# ML estimates for real and hypothetical materials (not calculations)

At the ML-r2SCAN+rVV10 level, the (110) surface of ordered Ba0.5Ca0.5Br2 [P212121, #19] shows a surface energy of 0.35 J/m2. At the ML-DFT (r2SCAN) level, the (010) surface of ordered TiGe0.25Si1.75 [P-1, #2] shows a surface energy of 1.66 J/m2. At the ML-DFT (r2SCAN) level, the (104) surface of Mg1 Pd4 Sn3 [I4/mmm, #139] shows a surface energy of 0.77 J/m2. According to ML-DFT (r2SCAN), the (0001) surface of La2 Sc3 Si3 [P63/mcm, #193] has a surface energy of 1.08 J/m2.